Estimates from a network trained on simulations (not calculations)

1. Na3ScP2Se8 in P21: ML-r2SCAN and r2SCAN+rVV10 total (electronic + ionic) dielectric constant 10
2. tetragonal Ba3GaO4F in I4/mcm: ML-r2SCAN total (electronic + ionic) dielectric constant 23
3. orthorhombic Ba3SnTe2PtO12 in Pmm2: ML-r2SCAN+U E_f -2.0 eV per atom
4. trigonal PrMg4Be2Re2Ru6 in P-3: ML-r2SCAN bulk modulus B0 142 GPa
5. (100)-oriented orthorhombic LaPtGe surface in Pnma: ML-RPBE E_ads(H) from RPBE -0.2 eV
6. trigonal Ca3Ga3Co4Cu4 in P3m1: ML-r2SCAN E_f -0.2 eV per atom
7. orthorhombic LiHo2Er2Pd in Pmm2: ML-r2SCAN (remark: 4f levels left out) estimated electronic band gap 0.0 eV
8. LaZn (110) deposited on tin disulfide (0001): ML-r2SCAN+rVV10 (remark: this method failed a lab check) work of separation W_sep 3.0 J/m2
9. orthorhombic La(SeO3)Cl in Pnma: ML-HSE06 high-frequency dielectric constant 3.1
10. non-crystalline Ge-Se-Te (28 at.% Se and 16 at.% Te, balance Ge): ML-r2SCAN (remark: a learned potential made the glass) εs 25
11. fcc platinum, dilute Zn impurity: ML-r2SCAN enthalpy of solution from the pure element -1.6 eV
12. triclinic BaCuPd2F8 in P-1, Cu self-interstitial (Cu_i), growth conditions giving the lowest defect formation energy: ML-r2SCAN with HSE06 band edges (remark: further charges may be stable) defect formation energy at mid-gap 1.8 eV
13. KAu2Y3 in P6/mmm: ML-PBEsol bulk modulus B0 40 GPa
14. Ge0.65625Si0.34375/Ge0.46875Si0.53125 heterostructure, coherently strained to (001)-oriented Si0.5Ge0.5: ML-HSE06 + SOC (remark: this method failed a lab check) VBM of the first layer relative to the second layer 0.2 eV
15. Ag2HgSnTe2Se2 in C2: ML-r2SCAN+rVV10 electron band mass 0.06 m₀
16. crystalline magnesium/alumina stack: ML-r2SCAN (remark: a learned potential made the glass) unrelaxed work of adhesion 1.8 J/m2
17. orthorhombic indium oxide fluoride in Fddd: ML-r2SCAN shear modulus 57 GPa
18. monoclinic ZrTa4S8 in C2/m, Zr–Ta exchange defect, charge: 0: ML-r2SCAN close anti-site pair energy 0.6 eV
19. (151)-oriented orthorhombic dimolybdenum nitride surface in Cmcm: ML-r2SCAN WF 4.2 eV
20. tetragonal Nb8Cr16Os3C9 in P4/nmm: ML-r2SCAN electrical resistivity at 300 K 59 μΩ·cm
21. germanium/indium phosphide heterostructure, coherently strained to (001)-oriented InP: ML-HSE06 + SOC (remark: this method failed a lab check) VBM of the first layer relative to the second layer 1.0 eV
22. CeCuTe2 in R3m: ML-PBEsol shear modulus 23 GPa
23. Tb2BrClO2 in P-1, (112) surface, from the bulk band edges: ML-r2SCAN (remark: 4f levels left out) ionisation energy 7.0 eV
24. tetragonal C6H4MoN6O8Zn2 in I-42m: ML-r2SCAN+rVV10 electron band mass 20 m₀